# A fitted model's guesses for known or invented materials

Calculations on the interchange of one Zn atom and one Al atom in Al5 Gd5 Ge2 Zn3 (P2, No. 3) (charge: 0) with ML-r2SCAN yield a formation energy of a close antisite pair of 0.1 eV. Calculations on the interchange of one F atom and one Na atom in F6 Li1 Na1 Re1 (P-31c, No. 163) (charge: 0) with ML-r2SCAN yield a formation energy of a close antisite pair of 3.7 eV.